crystal	symmetry	method	estimated smallest direct gap [eV]
YZnSnTe₃ (yttrium zinc tin telluride)	P2₁/m	ML-r²SCAN+rVV10	0.92